melt-quenched amorphous Si$_{0.57}$Y$_{0.3}$Al$_{0.13}$O$_{1.03}$N$_{0.51}$
functional: ML-r2SCAN with HSE06's shift
remark: a learned potential made the glass; this method failed a lab check
estimated Tauc gap: 4.9 eV

ZnGeSb$_{2}$ (I$\bar{4}$2d, #122), missing antimony atom, in the growth that favours it most
functional: ML-r2SCAN with HSE06 band edges
remark: further charges may be stable
formation energy ΔE$_{f}$ with the Fermi level at the center of the bandgap: 1.5 eV

Pd$_{7}$AsP$_{2}$ (I4/mmm, #139)
functional: ML-DFT-r2SCAN
incompressibility: 165 GPa

Ba$_{3}$Mg$_{2}$CuAs$_{4}$O$_{16}$ (P$\bar{1}$, #2)
functional: ML-r2SCAN+U
incompressibility: 71 GPa

CdSm$_{2}$O$_{4}$ (Fd$\bar{3}$m, #227)
functional: ML-DFT-r2SCAN
G-modulus: 41 GPa

Ag4Au3Zn (Immm)
functional: ML-DFT-r2SCAN
enthalpy of formation: -0.1 eV atom⁻¹

KCuAsO$_{4}$ (I$\bar{4}$, #82), fluorine substituting for oxygen
functional: ML-r2SCAN with HSE06 band edges
remark: further charges may be stable
(+1/0) defect level above the top of the valence band: 2.2 eV

monoclinic LuTaO$_{4}$(010) on a tetragonal InGaSb$_{2}$(100) [zincblende (110)] substrate
functional: ML-r2SCAN+rVV10 with HSE06 band edges
valence band discontinuity ΔE$_{v}$ (positive if higher in LuTaO$_{4}$): -4.3 eV

C$_{22}$H$_{42}$(010) slab (P$\bar{1}$, #2)
functional: ML-DFT-r2SCAN
ionization energy: 4.7 eV

Sc$_{3}$AlO$_{6}$(0001) slab (R$\bar{3}$, #148), from the bulk band edges
functional: ML-DFT-r2SCAN
ionization energy: 5.8 eV

Ia-3 Pr2O3(110) on R-3c InBO3(10-11)
functional: ML-r2SCAN+rVV10
remark: this method failed a lab check
W$_{sep}$: 1.7 J/m²

C$_{6}$H$_{4}$Cl$_{2}$ (P2$_{1}$/c, #14)
functional: ML-r2SCAN+rVV10
direction-averaged phonon thermal conductivity of the isotopically pure crystal at 300 K from the Boltzmann transport equation with r2SCAN: 1.5 W/(m·K)

Li$_{5}$CoFe$_{2}$O$_{8}$(111) slab (C2, #5)
functional: ML-DFT-r2SCAN
ionization energy: 4.8 eV

ordered CdTe$_{0.25}$S$_{0.75}$ (P3m1, #156), antimony substituting for tellurium
functional: ML-DFT-HSE06
remark: further charges may be stable
(+1/0) defect level above the top of the valence band: 0.1 eV

cubic Fe$_{4}$N(111)/orthorhombic KO(110) Schottky contact
functional: ML-r2SCAN+rVV10 with HSE06 band edges
remark: this method failed a lab check
electron barrier height: 2.2 eV

Ca$_{3}$Cr$_{6}$Se$_{14}$S$_{7}$ (P$\bar{1}$, #2)
functional: ML-DFT-HSE06
estimated energy gap: 0.9 eV